# Approximate values from a learned model for real and hypothetical materials

ML-r2SCAN predicts that Zr$_{2}$RhAgBi$_{2}$ intermetallic (I-42d) has a low-frequency dielectric constant of 28.5.
ML-r²SCAN0 gives RaGa2O4 (P63) a low-frequency dielectric constant of 10.8.
ML-r2SCAN predicts that barium molybdate (Cmcm) has a low-frequency dielectric constant of 8.8.
ML-r²SCAN+rVV10 predicts that Ge1 I3 Tl1 (R3m) has a low-frequency dielectric constant of 33.6.
ML-r²SCAN and r²SCAN+rVV10 predicts that InPOS3 (P1) has a low-frequency dielectric constant of 8.2.
ML-r2SCAN predicts that AgAlSi2O6 (C2/c) has a low-frequency dielectric constant of 6.30.
ML-r²SCANh predicts that Tl6TeO12 (R-3) has a low-frequency dielectric constant of 18.1.
ML-r2SCAN gives C$_{14}$H$_{19}$N$_{3}$ (P2$_{1}$) a low-frequency dielectric constant of 3.64.
ML-r²SCAN and HSE06 predicts that mercury indium telluride (HgIn$_{2}$Te$_{4}$) (I-4) has a low-frequency dielectric constant of 13.3.
ML-r²SCAN and HSE06 gives aluminium titanate (Pbam) a low-frequency dielectric constant of 18.9.
ML-r²SCAN and r²SCAN+rVV10 predicts that magnesium beryllium telluride (MgBeTe$_{2}$) (Pmn2$_{1}$) has a low-frequency dielectric constant of 8.1.
ML-r2SCAN gives Ba3La2O6 (P-3m1) a low-frequency dielectric constant of 33.7.
ML-r2SCAN predicts that gadolinium oxyhydride (F-43m) has a low-frequency dielectric constant of 13.7.
ML-r2SCAN predicts that Ge1 In2 O8 Sr4 (R3c) has a low-frequency dielectric constant of 13.5.
ML-r²SCAN+U and HSE06 gives rubidium calcium nickel fluoride (Rb$_{4}$CaNi$_{3}$F$_{12}$) (R-3m) a low-frequency dielectric constant of 6.19.
ML-r²SCAN+U and PBEsol+U predicts that NbAl2Fe2Ag2O9 (P-1) has a low-frequency dielectric constant of 18.1.
ML-r2SCAN gives Al1 Ga1 La2 S2 Se2 (C2) a low-frequency dielectric constant of 20.4.
ML-r²SCAN+U predicts that Ba1 O16 P2 V4 (I-42m) has a low-frequency dielectric constant of 11.7.
ML-r2SCAN gives LiB2C5N (Pnma) a low-frequency dielectric constant of 9.5.
ML-HSE06 gives Al2Te3 (Cc) a low-frequency dielectric constant of 9.3.
ML-PBE0 predicts that lutetium zinc hafnium fluoride (LuZn$_{2}$Hf$_{2}$F$_{15}$) (R3c) has a low-frequency dielectric constant of 6.53.
ML-r²SCAN and HSE06 gives Cr1 K1 P2 S7 (C2) a low-frequency dielectric constant of 9.2.
ML-r²SCAN+U and HSE06 gives titanium tantalum oxide (TiTaO$_{4}$) (R-3m) a low-frequency dielectric constant of 39.7.
ML-r2SCAN gives magnesium zinc beryllium sulfide (MgZn$_{5}$Be$_{4}$S$_{10}$) (Cm) a low-frequency dielectric constant of 8.1.